Surrogate-model predictions

When a SrCuAs(10-10)/GaS(0001) stack is calculated with ML-r2SCAN+rVV10, the work of separation W_sep is 0.43 J m⁻².
When a Cu3Al(001)/AlInN2(110) [wurtzite (10-10)] stack is calculated with ML-r2SCAN+rVV10 (remark: this method failed a lab check: work of separation), the work of separation W_sep is 1.93 J m⁻².
When a NbB(111)/TaRu(110) stack is calculated with ML-r2SCAN+rVV10, the work of separation W_sep is 5.19 J m⁻².
We ran ML-r2SCAN+rVV10 on a Ti2InN(0001)/Sr3As4(010) stack (remark: this method failed a lab check: work of separation) and found that its work of separation W_sep is 2.98 J m⁻².
When a LaGa2(10-11)/Ac(111) stack is calculated with ML-r2SCAN+rVV10, the work of separation W_sep is 1.75 J m⁻².
We ran ML-r2SCAN+rVV10 on a Ta5N6(0001)/Ga(001) stack and found that its work of separation W_sep is 2.48 J m⁻².
We ran ML-r2SCAN+rVV10 on a Fe(100)/CuAl(10-1) stack and found that its work of separation W_sep is 3.92 J m⁻².
When Mo(110) bonded to fluorite-type SrF2(110) is calculated with ML-r2SCAN+rVV10 (remark: this method failed a lab check: a work of adhesion's change between two substrates), the work of separation W_sep is 0.47 J m⁻².
When Fm-3m Co(110) on Fm-3m Pt(110) is calculated with ML-r2SCAN+rVV10, the work of separation W_sep is 4.41 J m⁻².
When Fm-3m ScSb(100) on P-6m2 NbN(10-12) is calculated with ML-r2SCAN+rVV10, the work of separation W_sep is 3.09 J m⁻².
When Ir(001) bonded to B-terminated aluminium diboride-type ScB2(0001) is calculated with ML-r2SCAN+rVV10 (remark: this method has passed no lab check, and failed one on pairs that react), the work of separation W_sep is 5.89 J m⁻².
We ran ML-r2SCAN+rVV10 on a TiB(001)/AuSn(10-11) stack and found that its work of separation W_sep is 3.08 J m⁻².